{"compound": "amorphous SiAlOxNy (Si:Al = 81:19, O:N = 63:37)", "method": "ML-r²SCAN", "remark": "a learned potential made the glass", "zero-frequency dielectric constant": 6.28}
{"compound": "amorphous Ti59W41 oxide", "method": "ML-r²SCAN", "remark": "a learned potential made the glass", "zero-frequency dielectric constant": 18.7}
{"compound": "a-Si0.7Al0.21B0.09O1.39N0.31", "method": "ML-r²SCAN", "remark": "a learned potential made the glass", "zero-frequency dielectric constant": 5.11}
{"compound": "a-SnO2–SiO2–WO3 (57 mol% SnO2, 31 mol% SiO2, 12 mol% WO3)", "method": "ML-r²SCAN", "remark": "a learned potential made the glass", "zero-frequency dielectric constant": 10.0}